Task: estimate the ML model of the study of adsorption in HSE06+D4 (starting from r²SCAN's structures) result for the (10-11) facet of MgY3 in R-3m, no. 166.
Answer: adsorption energy of OH by HSE06+D4 -2.79 eV

Task: estimate the ML-DFT-HSE06 result for the (001) facet of Al2O5Ti in Cmcm, no. 63 (from the bulk band edges).
Answer: ionization energy 7.46 eV

Task: estimate the ML-DFT-HSE06 result for the (21-2) facet of CuNi2O18Sb6 in P21/c, no. 14 (from the bulk band edges).
Answer: ionization energy 8.44 eV

Q: What does ML-r²SCAN+rVV10 give for the lithium(110)/rutile-type silica(100) interface (remark: this method failed a lab check)?
A: The work of separation is 0.61 J/m².